Crystal; Space group; Case; Theory; Remark; Result
Li4SiO4; Cmcm; (041) surface; ML-DFT-r2SCAN; -; surface energy per unit area 0.8 J m-2
K2O (110) (Fm-3m) grown on BaTiO3 (110) (P4mm); -; -; ML-r2SCAN+rVV10 with HSE06 band edges; -; band offset VBM(K2O) − VBM(BaTiO3) 1.7 eV
Sc6In2B; Fm-3m; (111) surface; ML-BEEF-vdW, on RPBE's structures; -; H adsorption energy (BEEF-vdW) -1.1 eV
TiThC2; P63/mmc; -; ML-revTPSS; -; ΔEf -0.4 eV/atom
CaBeZn4O6; P21; -; ML-r2SCAN, without spin-orbit coupling, over all directions; -; conduction-band effective mass 0.3 m₀
Pm-3m TiRe(100) on Fm-3m NdSe(100); -; -; ML-r2SCAN+rVV10; this method failed a lab check; interface separation energy 2.8 J m-2
Sc4Zn10Sn3O22; Imma; -; ML-DFT-r2SCAN; -; conduction-band effective mass 0.3 m₀
CsY14Ge12Te2; Immm; -; ML-rev-vdW-DF2; -; predicted band gap Eg 0.0 eV